Formula, Method, Remark, Interface separation energy [J m-2]
"Y2C3(110) on top of Sr2NI(11-20), fit 3", ML-r2SCAN+rVV10, this method failed a lab check, 1.3
HfTe3(10-1) on top of cubic HfO2(111), ML-r2SCAN+rVV10, this method failed a lab check, 0.4
NiSi2(110) on top of K2Se3(010), ML-r2SCAN+rVV10, this method failed a lab check, 0.8
NdCd(110) on top of LuMg(100), ML-r2SCAN+rVV10, this method failed a lab check, 2.0